Estimated by a model fitted to DFT

We ran estimated HSE06 on aluminum on the zirconium site next to substitutional lithium on the zirconium sublattice in Hf0.5Zr0.5O2 in hafnia's polar orthorhombic form, with Hf and Zr in alternate (001) planes (remark: shallow levels aren't counted) and found that its -2/-4 level below the conduction band minimum is 3.51 eV.

We ran ML-HSE06 on Si substituting for Sn beside Al at a Sn site in rutile SnO2 in P42/mnm (remark: shallow levels aren't counted) and found that its +2/+1 transition level relative to the CBM (downward) is 2.77 eV.

We ran ML-HSE06 on the 1NN complex of Nb occupying one Hf site with interstitial Li in monoclinic HfO2 (remark: shallow levels aren't counted) and found that its CBM-referenced depth of ε(-1/-2) is 0.03 eV.

We ran surrogate HSE06 on the 1NN complex of an extra Ni atom between lattice sites with La at a site normally held by Al in θ-Al2O3 (remark: shallow levels aren't counted) and found that its transition level below conduction band (+1/0) is 2.89 eV.

When the Ca_La-P_O pair in hexagonal La2O3 is calculated with estimated HSE06 (remark: shallow levels aren't counted), the energy of the +4/+2 transition below the conduction band bottom is 2.95 eV.

We ran estimated HSE06 on the nearest-neighbour pair of the C-on-O substitution and Ba occupying one Zr site in monoclinic ZrO2 (remark: shallow levels aren't counted) and found that its CBM-referenced depth of ε(+6/+4) is 4.61 eV.

When antimony in place of one aluminum atom paired with a tantalum atom occupying an aluminum site in wurtzite AlN is calculated with ML-HSE06 (remark: shallow levels aren't counted), the charge transition level (+2/+1) below the conduction band minimum is 2.28 eV.

We ran ML-estimated HSE06 on the nearest-neighbour configuration of a single Mn interstitial and an extra Li atom between lattice sites in diamond cubic Si in Fd-3m (remark: shallow levels aren't counted) and found that its +2/+1 level below the conduction band minimum is 0.52 eV.

When K on Cu's site next to Sr on Cu's site in cuprite Cu2O is calculated with estimated HSE06 (remark: shallow levels aren't counted), the energy of the +1/-1 transition below the conduction band bottom is 0.14 eV.

When Zn at a Ge site beside C at an O site in quartz-type GeO2 is calculated with ML-estimated HSE06 (remark: shallow levels aren't counted), the +4/+3 level below the conduction band minimum is 4.98 eV.

When a nearest-neighbor pair of a P_Si substitution and substitutional N on the Si sublattice in SiGe, ordered as zinc blende (the real alloy is random) is calculated with ML-predicted HSE06 (remark: shallow levels aren't counted), the depth of the +2/+1 level below the CBM is 1.06 eV.

We ran ML-HSE06 on Ni at a Mg site paired with a P atom occupying an O site in periclase (MgO) (remark: shallow levels aren't counted) and found that its distance of the +3/+1 level below the conduction band is 5.12 eV.

We ran ML-HSE06 on Re on B's site next to Ta on B's site in cubic BN (remark: shallow levels aren't counted) and found that its ε(0/-1) measured down from the conduction band edge is 0.93 eV.